Surrogate-model predictions

{"compound": "polar orthorhombic hafnium oxide", "space_group": "Pca2₁, #29", "system": "Sn replacing Hf paired with Be replacing Hf", "method": "ML-HSE06", "remark": "shallow levels aren't counted", "transition level above valence band (+1/0) [eV]": 0.91}
{"compound": "β-gallium oxide", "space_group": "C2/m, #12", "system": "Re replacing Ga paired with In replacing Ga", "method": "ML-estimated HSE06", "remark": "shallow levels aren't counted", "transition level above valence band (+1/0) [eV]": 3.59}
{"compound": "2H-molybdenum disulfide", "space_group": "P6₃/mmc, #194", "system": "interstitial N paired with Hf replacing Mo", "method": "ML-HSE06", "remark": "shallow levels aren't counted", "transition level above valence band (0/-1) [eV]": 0.26}
{"compound": "ordered Hf₀.₅Zr₀.₅O₂", "space_group": "Pc, #7", "system": "Hf-site vacancy paired with La replacing Hf, modeled as an ordered alloy", "method": "surrogate HSE06", "remark": "shallow levels aren't counted", "transition level above valence band (+1/0) [eV]": 0.79}
{"compound": "anatase titanium dioxide", "space_group": "I4₁/amd, #141", "system": "interstitial K paired with As replacing O", "method": "ML-HSE06", "remark": "shallow levels aren't counted", "transition level above valence band (+4/+2) [eV]": 2.29}
{"compound": "cubic diamond (carbon)", "system": "interstitial Fe paired with P at a substitutional site", "method": "ML-predicted HSE06", "remark": "shallow levels aren't counted", "transition level above valence band (+2/+1) [eV]": 2.24}
{"compound": "beta-silicon nitride", "space_group": "P6₃/m, #176", "system": "Mg replacing Si paired with Ca replacing Si", "method": "ML-HSE06", "remark": "shallow levels aren't counted", "transition level above valence band (0/-1) [eV]": 1.4}
{"compound": "quartz (silica)", "space_group": "P3₂21, #154", "system": "Ca replacing Si paired with B replacing Si", "method": "ML-estimated HSE06", "remark": "shallow levels aren't counted", "transition level above valence band (-1/-2) [eV]": 3.53}
{"compound": "3C-SiC", "space_group": "F-43m", "system": "Mn on C's site next to interstitial O", "method": "estimated HSE06", "remark": "shallow levels aren't counted", "transition level above valence band (+1/0) [eV]": 1.49}
{"compound": "Si2N2O", "space_group": "Cmc21", "system": "As on N's site next to Ti on Si's site", "method": "ML-estimated HSE06", "remark": "shallow levels aren't counted", "transition level above valence band (-1/-2) [eV]": 5.69}
{"compound": "aluminum nitride", "system": "Ga replacing N paired with B replacing Al", "method": "estimated HSE06", "remark": "shallow levels aren't counted", "transition level above valence band (+4/+2) [eV]": 1.05}
{"compound": "c-indium oxide", "system": "interstitial Co paired with B replacing In", "method": "ML-HSE06", "remark": "shallow levels aren't counted", "transition level above valence band (+2/+1) [eV]": 2.09}